Properties predicted by machine learning for materials that may not exist (not first-principles results):

With ML-r2SCAN, we obtain for non-crystalline Te0.9B0.1Ox (remark: a learned potential made the glass) a static dielectric constant of 22.4. With ML-LAK, we obtain for ZrRuGa2 [P21/m] a formation energy of -0.57 eV per atom.